Estimated by a model fitted to DFT

| compound | functional | remark | work of separation [J/m²] |
|---|---|---|---|
| orthorhombic LaRh(010)/rhombohedral Ti5Al2C3(0001) junction | ML-r2SCAN+rVV10 | - | 2.63 |
| F-43m GaSb(100) on I-42d MgGeAs2(001) | ML-r2SCAN+rVV10 | - | 2.48 |
| cubic Fe(100)/monoclinic As2Te3(001) junction | ML-r2SCAN+rVV10 | this method failed a lab check: work of separation | 2.46 |
| Sc(0001) on TaN-ended TaN(10−11) (tungsten carbide structure) | ML-r2SCAN+rVV10 | this method has passed no lab check, and failed one on pairs that react | 4.17 |
| hexagonal MnSb(10-10)/hexagonal Be(10-11) junction | ML-r2SCAN+rVV10 | - | 2.03 |
| orthorhombic Ti6Ge5(010)/cubic TmAu(100) junction | ML-r2SCAN+rVV10 | - | 2.86 |
| face-centered cubic Rh(100)/cubic ScAs(100) junction | ML-r2SCAN+rVV10 | - | 3.83 |
| β-TeO3(0001)/orthorhombic BaBr2(001) junction | ML-r2SCAN+rVV10 | - | 1.18 |
| CsCl-type HoRh(110)/trigonal Ti6O(10-10) junction | ML-r2SCAN+rVV10 | - | 3.39 |
| hcp Er(10-10)/hexagonal BN(0001) junction | ML-r2SCAN+rVV10 | this method failed a lab check: work of separation | 0.65 |
| orthorhombic Nb3B4(001)/orthorhombic TlF3(101) junction | ML-r2SCAN+rVV10 | this method failed a lab check: work of separation | 6.44 |
| In(101)/FeSi-type CoSi(110) stack | ML-r2SCAN+rVV10 | this method has passed no lab check, and failed one on pairs that react | 1.6 |
| body-centered cubic Ta(110)/orthorhombic BaCO3(001) junction | ML-r2SCAN+rVV10 | this method failed a lab check: work of separation | 0.57 |
| P4/mmm PdHg(110) on Fm-3m ScS(100) | ML-r2SCAN+rVV10 | - | 1.34 |
| D0a Cu3Al(021)/cubic C(111) junction | ML-r2SCAN+rVV10 | this method failed a lab check: work of separation | 4.25 |
| orthorhombic YSi(111)/face-centered cubic Rh(110) junction | ML-r2SCAN+rVV10 | - | 4.1 |
| P63/mmc Zn(0001) on Pm-3m PrCd(111) | ML-r2SCAN+rVV10 | - | 1.81 |
| hexagonal YB2(10-11)/orthorhombic Na2PtO2(010) junction | ML-r2SCAN+rVV10 | this method failed a lab check: work of separation | 1.45 |
| hexagonal ZrNi3(10-10)/tetragonal BaNb4O6(100) junction | ML-r2SCAN+rVV10 | - | 3.31 |
| full-Heusler Co2FeAl(111)/hexagonal ScTe(10-10) junction | ML-r2SCAN+rVV10 | - | 2.13 |
| full-Heusler Co2MnGe(110)/rutile-type IrO2(100) junction | ML-r2SCAN+rVV10 | - | 3.37 |
| orthorhombic ScGe(111)/cubic Si(111) junction | ML-r2SCAN+rVV10 | this method failed a lab check: work of separation | 2.31 |
| monoclinic Pt6Si5(001)/post-perovskite CaPtO3(001) junction | ML-r2SCAN+rVV10 | this method failed a lab check: work of separation | 2.43 |
| β-Ta2N(11-2-1)/hexagonal BaAg5(10-10) junction | ML-r2SCAN+rVV10 | - | 2.28 |
| Pnma Ca2Si(001) on P42/mnm CoF2(101) | ML-r2SCAN+rVV10 | - | 2.05 |
| rhombohedral Y2C(0001)/monoclinic TaSe3(10-1) junction | ML-r2SCAN+rVV10 | - | 2.43 |
| antifluorite K2S(110)/cubic PbS(110) junction | ML-r2SCAN+rVV10 | - | 0.57 |
| cubic ZrMo2(100)/orthorhombic NiGe(001) junction | ML-r2SCAN+rVV10 | - | 4.45 |
| cubic HfRu(100)/hexagonal YSi2(10-10) junction | ML-r2SCAN+rVV10 | - | 4.46 |
| P63/mmc Nb2AlC(0001) on P63/mmc ZrNi3(0001) | ML-r2SCAN+rVV10 | - | 4.88 |
| hexagonal Re(0001)/trigonal Sb2Te(0001) junction | ML-r2SCAN+rVV10 | - | 1.9 |
| rhombohedral Y2C(10-14)/monoclinic Zn3Mo2O9(001) junction | ML-r2SCAN+rVV10 | this method failed a lab check: work of separation | 2.81 |